Predictions of a model fitted to DFT for known or invented materials

[ML-r2SCAN] chromium silicide (CrSi3) in Pmma, (001) face: γ_surf = 1.71 J m⁻²
[ML-r2SCAN+rVV10] Hf3TeSe5 in P31m: shear modulus G = 22.9 GPa